Output of a DFT surrogate (not calculations):

* Nb₃In on a c-BN(001) substrate: ML-r2SCAN meta-GGA interfacial energy 3.44 J m-2
* Sm on an InAlP₂(001) substrate: ML-r2SCAN meta-GGA interfacial energy -3.09 J m-2
* Bi on a ZnO(0001) substrate: ML-r2SCAN meta-GGA interfacial energy 0.97 J m-2
* RuGa on a BeTe(110) substrate: ML-r2SCAN meta-GGA interfacial energy 0.85 J m-2
* Lu on an AlSb(001) substrate: ML-r2SCAN meta-GGA interfacial energy -1.30 J m-2
* Eu on a Ga₂AsP(110) substrate: ML-r2SCAN meta-GGA interfacial energy -2.46 J m-2
* PtPb₄ on a ZnO(10-10) substrate: ML-r2SCAN meta-GGA interfacial energy 0.91 J m-2
* RhIn on a β-Ga₂O₃(001) substrate: ML-r2SCAN meta-GGA interfacial energy 1.37 J m-2
* Hf₃Rh₅ on an AlN(000-1) substrate: ML-r2SCAN meta-GGA interfacial energy 2.29 J m-2
* Ni₂P on a GaN(10-10) substrate: ML-r2SCAN meta-GGA interfacial energy 1.37 J m-2
* Sc₅Si₃ on a F-terminated diamond(111) substrate: ML-r2SCAN meta-GGA interfacial energy -4.78 J m-2
* Pd on a 4H-SiC(000-1) substrate: ML-r2SCAN meta-GGA interfacial energy -0.72 J m-2
* MnSi on diamond(001): ML-r2SCAN meta-GGA interfacial energy 4.50 J m-2
* YPt₃ on a BeTe(001) substrate: ML-r2SCAN meta-GGA interfacial energy 0.23 J m-2
* CoZn₁₃ on an InAs(110) substrate: ML-r2SCAN meta-GGA interfacial energy 0.70 J m-2
* TiN on an AlSb(001) substrate: ML-r2SCAN meta-GGA interfacial energy 1.54 J m-2
* Fe₅Si₃ on a SiGe(100) substrate: ML-r2SCAN meta-GGA interfacial energy 1.86 J m-2
* TiPt₈ on a CdZnTe₂(001) substrate: ML-r2SCAN meta-GGA interfacial energy 0.67 J m-2
* YGa on a GaN(000-1) substrate: ML-r2SCAN meta-GGA interfacial energy 0.74 J m-2
* Cd on BP(001): ML-r2SCAN meta-GGA interfacial energy 0.96 J m-2
* CaSi on a β-Ga₂O₃(-201) substrate: ML-r2SCAN meta-GGA interfacial energy -3.98 J m-2
* WB on a 3C-SiC(100) substrate: ML-r2SCAN meta-GGA interfacial energy 2.09 J m-2
* ScB2 on AlGaAs2(001): ML-r2SCAN meta-GGA interfacial energy 0.87 J m-2
* Hf₂Si on an AlAs(001) substrate: ML-r2SCAN meta-GGA interfacial energy 0.84 J m-2
* ErZn₁₂ on a ZnO(000-1) substrate: ML-r2SCAN meta-GGA interfacial energy -0.24 J m-2
* CoAl on a SiGe(100) substrate: ML-r2SCAN meta-GGA interfacial energy 1.17 J m-2
* LaSn₃ on a CdS(10-10) substrate: ML-r2SCAN meta-GGA interfacial energy -0.64 J m-2
* Y2In on AlGaN2(0001): ML-r2SCAN meta-GGA interfacial energy -0.10 J m-2
* LaSi on an AlGaN₂(000-1) substrate: ML-r2SCAN meta-GGA interfacial energy 0.54 J m-2
* Y₂Au on a BAs(001) substrate: ML-r2SCAN meta-GGA interfacial energy -0.76 J m-2
* HfOs on a Cd₂SeTe(001) substrate: ML-r2SCAN meta-GGA interfacial energy 0.61 J m-2
* Gd on Ga2AsSb(110): ML-r2SCAN meta-GGA interfacial energy -3.16 J m-2